Estimated by a model fitted to DFT

[ML-predicted r²SCAN+rVV10] Pm-3m TiRe(100) on Pm-3m TiRu(110): work of separation W_sep = 5.1 J m-2
[ML-predicted r²SCAN+rVV10] PtIn2 (110) on RbCaF3 (110) (remark: this method failed a lab check: work of separation): work of separation W_sep = 0.7 J m-2
[ML-predicted r²SCAN+rVV10] Ga2AsP (112) [zincblende (110)] on AlP (110): work of separation W_sep = 2.1 J m-2
[ML-predicted r²SCAN+rVV10] Fm-3m ThSe(100) on I4/mmm SnF4(001) (remark: this method failed a lab check: work of separation): work of separation W_sep = 4.4 J m-2
[ML-predicted r²SCAN+rVV10] ScTe (10-11) on Rh (100): work of separation W_sep = 3.9 J m-2
[ML-predicted r²SCAN+rVV10] Au (111) on LaRu2 (100): work of separation W_sep = 2.8 J m-2
[ML-predicted r²SCAN+rVV10] fcc Co (100) on Mg2V2O7 (010) (remark: this method failed a lab check: work of separation): work of separation W_sep = 1.6 J m-2
[ML-predicted r²SCAN+rVV10] PdAs2 (100) on NbAu2 (11-20): work of separation W_sep = 2.6 J m-2
[ML-predicted r²SCAN+rVV10] Cmce P(010) on C2/c Y2GeO5(20-1): work of separation W_sep = 0.4 J m-2
[ML-predicted r²SCAN+rVV10] Ru (0001) on Tl (10-11): work of separation W_sep = 2.3 J m-2
[ML-predicted r²SCAN+rVV10] R-3m LiPb(11-20) on P63/mmc Mg(0001): work of separation W_sep = 1 J m-2
[ML-predicted r²SCAN+rVV10] NiB (010) on Bi (01-12): work of separation W_sep = 1.4 J m-2